Properties predicted by machine learning (not simulated directly)

When YTa₃N₆ [P2₁/m] is calculated with ML-LDA, the volume is 11.1 Å³/atom.